Estimated by a model fitted to DFT

GaAs(110) [F-43m]/V2MoO8(010) [Cmm2] junction by surrogate r2SCAN+rVV10 => separation work 0.92 J/m²
V2GaC(0001) [P63/mmc]/Be(0001) [P63/mmc] junction by surrogate r2SCAN+rVV10 => separation work 4.46 J/m²
InAs(111)A [F-43m]/SrCl2(111) [Fm-3m] junction by surrogate r2SCAN+rVV10 => separation work 0.26 J/m²
Pm-3m FeRh(110) on Im-3m Nb(110) by surrogate r2SCAN+rVV10 => separation work 4.15 J/m²
Pm-3m YbHg(110) on P2/c InNbO4(110) by surrogate r2SCAN+rVV10 (remark: this method failed a lab check: work of separation) => separation work 2.65 J/m²
Zr5Al3C(0001) [P63/mcm]/TiAl(001) [P4/mmm] junction by surrogate r2SCAN+rVV10 => separation work 3.79 J/m²
Ni2B(101) [I4/mcm]/Mg2V2O7(001) [P-1] junction by surrogate r2SCAN+rVV10 (remark: this method failed a lab check: work of separation) => separation work 1.23 J/m²
I4/mmm VNi3(001) on Fm-3m PbTe(100) by surrogate r2SCAN+rVV10 (remark: this method failed a lab check: work of separation) => separation work 2.1 J/m²
NbRh3(111) [Pm-3m]/PtF4(100) [Fdd2] junction by surrogate r2SCAN+rVV10 (remark: this method failed a lab check: work of separation) => separation work 2.49 J/m²
ScB2(0001) [P6/mmm]/CoPt(001) [P4/mmm] junction by surrogate r2SCAN+rVV10 => separation work 5.84 J/m²
LaZn5(10-10) [P6/mmm]/SrTiO3(100) [Pm-3m] junction by surrogate r2SCAN+rVV10 (remark: this method failed a lab check: work of separation) => separation work 1.66 J/m²
Ta(110)/SnO2(101) by surrogate r2SCAN+rVV10 (remark: this method failed a lab check: a work of adhesion's change between two substrates) => ideal work of separation (W_sep) 5.03 J/m²